1. Fm-3m BaS(100) on P31c Si3N4(10-10): ML-r²SCAN+rVV10 with HSE06 band edges VBO (BaS relative to Si3N4) 0.51 eV
2. F-43m AlP(110) on Fm-3m BaS(100), fit 2: ML-r²SCAN+rVV10 with HSE06 band edges VBO (AlP relative to BaS) 0.61 eV
3. R-3m Sb2Te3(0001) on F-43m SiC(100): ML-r²SCAN+rVV10 with HSE06 band edges VBO (Sb2Te3 relative to SiC) 1.74 eV
4. MgO(100) on a Fe2O3(10-11) substrate: ML-r²SCAN+rVV10 with HSE06 band edges VBO (MgO relative to Fe2O3) -0.45 eV